Estimates for ideal, clean interfaces

[estimated r2SCAN+rVV10] DyH2 (111) [Fm-3m]/GaN (0001)B [P6_3mc] (remark: this method failed a lab check: work of separation): work of separation = 2.5 J/m²
[estimated r2SCAN+rVV10] Ga (100) [Cmce]/Co (10-11) [P6_3/mmc]: work of separation = 3.5 J/m²
[estimated r2SCAN+rVV10] YAg (110) [Pm-3m]/Ti3O (10-11) [P-31c]: work of separation = 2.7 J/m²
[estimated r2SCAN+rVV10] TaNi2 (001) [I4/mmm]/Zr5Te6 (11-20) [P-3m1]: work of separation = 2.8 J/m²
[estimated r2SCAN+rVV10] ZrTe (10-10) [P-6m2]/Ba2ZrO4 (110) [I4/mmm] (remark: this method failed a lab check: work of separation): work of separation = 0.6 J/m²
[estimated r2SCAN+rVV10] F-43m BAs(110) on Pnma Ca3SiO(100): work of separation = 1.1 J/m²
[estimated r2SCAN+rVV10] I4/mmm TiAl3(112) on Pm-3m TiRe(100): work of separation = 4.6 J/m²
[estimated r2SCAN+rVV10] TiSi2 (001) [Fddd]/TiTc (100) [Pm-3m]: work of separation = 5.2 J/m²
[estimated r2SCAN+rVV10] VB (001) [Cmcm]/Ag2BaSnSe4 (010) [I222] (remark: this method failed a lab check: work of separation): work of separation = 1.9 J/m²
[estimated r2SCAN+rVV10] Pd(001) on Ta2C(01−12) (anti-CdI2 structure) (remark: this method has passed no lab check, and failed one on pairs that react): work of separation = 4.5 J/m²
[estimated r2SCAN+rVV10] Co2Al9 (001) [P2_1/c]/GeTe (100) [Fm-3m] (remark: this method failed a lab check: work of separation): work of separation = 1.5 J/m²
[estimated r2SCAN+rVV10] CuZn (110) on MoC (10−10) (remark: this method has passed no lab check, and failed one on pairs that react): work of separation = 3.2 J/m²